Surrogate-model predictions

Compound, Space group, Case, Theory, Migration barrier [eV]
ZrO2, P21/c, "N migration by the interstitial mechanism, monoclinic, charge +5", surrogate r2SCAN, 1.51
CdTe, F-43m, "La migration by the interstitial mechanism, zinc-blende, charge +3", estimated r2SCAN, 1.12